| compound | space group | case | method | remark | result |
|---|---|---|---|---|---|
| Si5O(PO4)6 | R-3 | at 300 K | ML-r²SCAN+rVV10 | - | k<sub>L</sub> (no isotope scattering) 8.1 W m-1 K-1 |
| Mn3AsC | Pm-3m | (111) surface | ML-r²SCAN | - | work function φ 4.64 eV |
| Cu<sub>2</sub>InLaO<sub>5</sub>(010) | No. 26 | from the bulk band edges | ML-r²SCAN | - | ionisation energy 5.57 eV |
| Nb2ZnCuO7 | Pccn | interstitial Nb | ML-r²SCAN with HSE06 band edges | further charges may be stable | ε(+1/0) − E<sub>v</sub> 3.01 eV |
| La<sub>5</sub>N<sub>3</sub>Ni<sub>5</sub>Si<sub>3</sub> | No. 123 | - | ML-r²SCAN | - | compression modulus 115 GPa |
| chalcopyrite AgAlTe<sub>2</sub> | - | - | ML-r²SCAN+rVV10 | - | hole eff. mass 0.57 m0 |
| As<sub>4</sub>SmTa | No. 139 | - | ML-r²SCAN | - | intrinsic resistivity at 300 K 29.6 μΩ·cm |
| a-Ge<sub>35</sub>Se<sub>52</sub>Te<sub>13</sub> | - | - | ML-r²SCAN+rVV10 | a learned potential made the glass | Young's modulus 18.9 GPa |